Estimated by a model fitted to DFT

Task: estimate the surrogate HSE06 result for Na on Ge's site next to Y on Ge's site in argutite (GeO2).
Answer: binding energy for E_F pinned at the valence band's top 1.37 eV